Surrogate-model predictions for materials that may not exist (not simulated directly)

formula; symmetry; case; functional; remark; result
Na6CaI8 (221) surface; Fm-3m, cubic; -; ML-r2SCAN; -; surface energy 0.19 J/m2
YB2 contact to Ga2AsP(001); -; -; ML-r2SCAN with HSE06 band edges; this method failed a lab check; electron barrier 0.82 eV
InTaO4 (001) surface; P2, monoclinic; -; ML-r2SCAN; -; surface energy 1.37 J/m2
Sn(100)/RbTmS2(10-11) junction; -; -; ML-r2SCAN+rVV10; this method failed a lab check; work of separation 0.41 J/m²
β-Al0.5In0.5GaO3/β-Al1.5In0.5O3 on β-Ga2O3(010); -; -; an ML model of a dielectric-dependent hybrid+SOC; this method failed a lab check; electron barrier from the first layer into the second 0.94 eV
amorphous Y49Si46Mg5 oxynitride with 30% N; -; -; ML-r2SCAN; a learned potential made the glass; predicted gap with tail states 3.47 eV
GaN; P63mc; Si on Ga's site; ML-r2SCAN with HSE06 band edges; further charges may be stable; transition level above valence band (+1/0) 3.18 eV
LuF3; Pnma; -; ML-r2SCAN+rVV10; -; hole mass 7.0 m_e
amorphous Co–Ni–Zr (78 at.% Co, 13 at.% Ni and 9 at.% Zr); -; -; ML-r2SCAN; a learned potential made the glass; density 8.66 g/cm³
amorphous Ta0.43Ca0.31Bi0.26Ox; -; -; ML-r2SCAN; a learned potential made the glass; static dielectric constant 19.5
PdTa3; P-3m1; -; ML-r2SCAN; -; bulk modulus 216 GPa
CaSbO; Pmm2; -; ML-r2SCAN; -; bulk modulus 51.6 GPa
La(001)–RuO2(110) (rutile type) interface; -; -; ML-r2SCAN+rVV10; this method failed a lab check; work of separation 4.77 J/m²
Au(111)/OsP2(101); -; -; ML-r2SCAN+rVV10 with HSE06 band edges; this method failed a lab check; electron barrier 0.76 eV
MgS2O3 (100) surface; Pnma, orthorhombic; -; ML-r2SCAN; -; surface energy 0.34 J/m2
PbMg2S4; Pnma, orthorhombic; -; ML-HSE06; -; electronic permittivity 5.65
C9H10N2S2 (211) surface; P4/ncc, tetragonal; from the bulk band edges; ML-r2SCAN+rVV10; -; ionization energy 5.26 eV
Y3Lu2Si4N9; P6_3/m, hexagonal; -; ML-r2SCAN; -; static permittivity 16.5
Na14Cd2O9; P-3, trigonal; F replacing O, in the growth that favours it most; ML-r2SCAN with HSE06 band edges; further charges may be stable; formation energy with Fermi level in mid gap -0.21 eV
BiAl3Te3; R-3m, rhombohedral; -; ML-r2SCAN; -; electronic permittivity by r2SCAN 8.1
Sc5Rh2S2; Cmce, orthorhombic; -; ML-r2SCAN; -; predicted band gap 0.00 eV
W3Tc; Fm-3m; (110) surface; ML-r2SCAN; -; work function 4.85 eV
amorphous Te0.53Mg0.39Ge0.08Ox; -; -; ML-r2SCAN+rVV10; a learned potential made the glass; density 4.83 g/cm³
InP3 contact to AlGaSb2(001); -; -; ML-r2SCAN; -; interface energy 0.61 J/m²
BaPd2Sb2; P2_1/m, monoclinic; -; ML-r2SCAN+rVV10; -; bulk modulus 81 GPa
TiGeO2F4; P-1, triclinic; -; ML-r2SCAN+rVV10; -; predicted band gap 3.70 eV
Ni2FePaO6; R3, rhombohedral; -; ML-r2SCAN+U and HSE06; -; static permittivity 18.3
ZrTiPdAu; P4mm, tetragonal; -; ML-r2SCAN; -; plasma frequency 3.92 eV
SrZr0.75Ti0.25O3/Ba0.5Pb0.5HfO3 on BaHf0.75Ge0.25O3(001); -; -; an ML model of a dielectric-dependent hybrid+SOC; this method failed a lab check; hole barrier from the first layer into the second -0.65 eV
LaPd3CuSn; P6/mmm, hexagonal; -; ML-r2SCAN; -; plasma frequency 4.43 eV
amorphous As59Si6Se35; -; -; ML-r2SCAN+D3; a learned potential made the glass; formation energy -0.01 eV/atom
RbGaTe2; C2/c; -; ML-GW (G0W0 from r2SCAN); -; predicted band gap 2.72 eV